Approximate values from a learned model for real and hypothetical materials:

PtSb2S4 (P-1) / ML-DFT (r2SCAN) / electronic permittivity by r2SCAN: 11.0
C6K5N3O (P21/c) / ML-r2SCAN+rVV10 / hole mass: 14.6 m_e